formula; symmetry; system; theory; remark; result
Fd-3m TiW(110) [bcc (110)] on R-3m RbNdS2(10-14); -; -; ML-r2SCAN+rVV10 with HSE06 band edges; "this method failed a lab check; 4f levels left out"; E_c − E_F at the interface 0.27 eV
Pd5ZnP; P4/mmm; -; ML-r²SCAN; -; resistivity ρ at 300 K 12.2 micro-ohm cm
hexagonal tungsten diselenide (0001)/tetragonal strontium peroxide (001); -; -; ML-r2SCAN+rVV10 with HSE06 band edges; -; band offset VBM(WSe2) − VBM(SrO2) 1.11 eV
amorphous Pb84C16 oxide; -; -; ML-r2SCAN with HSE06's shift; "a learned potential made the glass; this method failed a lab check"; predicted optical band gap (Tauc) 2.89 eV
Bi2Se2Cl7; #85; at 300 K; ML-r2SCAN+rVV10; -; lattice thermal conductivity without isotope scattering 0.50 W m-1 K-1
NaZnMoF6; #157; -; ML-HSE; -; predicted electronic band gap 3.92 eV
In0.125Ga0.875Sb–AlP0.1875Sb0.8125 heterointerface on a (001) GaSb substrate; -; -; ML-HSE06 + SOC; this method failed a lab check; band offset CBM(AlP0.1875Sb0.8125) − CBM(In0.125Ga0.875Sb) 0.29 eV
Hf3Ta on amorphous ZrO2 with 7 O/nm² between them; -; -; ML-r²SCAN; a learned potential made the glass; work of separation with slabs frozen at the interface geometry 3.35 J/m²
tetragonal cadmium diarsenide (100)/tetragonal copper gallium telluride (110); -; -; ML-r2SCAN+rVV10 with HSE06 band edges; -; band offset VBM(CdAs2) − VBM(CuGaTe2) -0.27 eV
Sr3Ni3Zn; #63; -; ML-r2SCAN, quasi-harmonic to first order; -; mean linear thermal expansion coefficient at 300 K from r2SCAN 16.7 ppm/K
La2AgAlSc9; #139; -; ML-r²SCAN; -; bulk elastic modulus 53 GPa
MgHg2Te3; #9; -; ML-r2SCANh; without LO-TO splitting; top zone-centre optical mode 253 cm⁻¹
Cu13NiSi3S16; #218; -; ML-r²SCAN; -; predicted electronic band gap 0.00 eV
Zn0.9375Mg0.0625S0.1875Se0.8125–Al0.75Ga0.25As heterointerface on a (001) GaAs substrate; -; -; ML-HSE06 + SOC; this method failed a lab check; band offset VBM(Zn0.9375Mg0.0625S0.1875Se0.8125) − VBM(Al0.75Ga0.25As) -0.72 eV
solid solution of rhodium in titanium at a temperature of 450 K; -; -; ML-r²SCAN; -; free energy of solute segregation to grain boundaries -0.51 eV
a-As68Ga32; -; -; ML-HSE; a learned potential made the glass; predicted E_g excluding tail states 1.90 eV
tetragonal krypton difluoride (112)/cubic SiGe (110) interface; -; -; ML-r2SCAN+rVV10; this method failed a lab check; work of separation per unit area 4.28 J/m²
Cs2Al2Se3Te; #5; v_Te defect, in the growth that favours it most; ML-r2SCAN with HSE06 band edges; further charges may be stable; defect formation energy with E_F halfway between the VBM and CBM 1.42 eV
silicon–In0.0625Al0.6875Ga0.25As0.0625P0.75Sb0.1875 heterointerface on a (001) Si substrate; -; -; ML-HSE06 + SOC; this method failed a lab check; band offset VBM(Si) − VBM(In0.0625Al0.6875Ga0.25As0.0625P0.75Sb0.1875) -0.20 eV
iron (110) in contact with B-terminated magnesium diboride (0001); -; -; ML-r2SCAN+rVV10; this method failed a lab check; interface separation energy 5.71 J/m²
K2CuCoF6; #166; -; ML-HSE; -; predicted electronic band gap 2.37 eV
β-Al1.5In0.5O3/β-Al0.5In0.5GaO3 on β-Ga2O3(−201); -; -; an ML model of a dielectric-dependent hybrid + SOC; this method failed a lab check; band offset CBM(β-Al0.5In0.5GaO3) − CBM(β-Al1.5In0.5O3) -0.89 eV
Al; Fm-3m; dilute Ti solute; ML-r²SCAN; -; E_sol relative to the pure solute element -1.15 eV
Bi2CdSiSe4; Pmn21; Bi on Si's site; ML-HSE; further charges may be stable; E(0/−1) - E_VBM 0.45 eV